To the reader: each result here is what a machine-learned model estimates the named functional would give, not a calculation or measurement. Some random noise has been added.

If estimated DFT (r2SCAN) is used for indium at a site normally held by Si at an interface site in the Ag3Sb/Si (111) stack (remark: an idealized interface), the resulting solute segregation energy (energy with the dopant at its preferred interface site less that with it in the semiconductor) is about -1.6 eV.
For the segregation energy of an extra hafnium atom between lattice sites at an interface site in the C49-TiSi2 (C49)/SiGe (001) stack (remark: an idealized interface), estimated DFT (r2SCAN) yields -2.55 eV.
This section concerns NiSi (MnP type) on SiGe (110) with a single scandium interstitial at the interface (remark: an idealized interface), whose segregation energy per atom (most stable interface position minus a position inside the semiconductor) in estimated DFT (r2SCAN) is -1.63 eV.
For reference, the estimated DFT (r2SCAN) segregation energy (energy change on moving the dopant from inside the semiconductor to its most stable interface site) for the PdGa5/Si (110) heterointerface hosting an interstitial sodium atom (remark: an idealized interface) is about -1.6 eV.
[estimated DFT (r2SCAN)] The interface segregation energy for one carbon atom in place of a host Si atom at the interface between Au2Ga and Si (001) (remark: an idealized interface) is -0.7 eV.
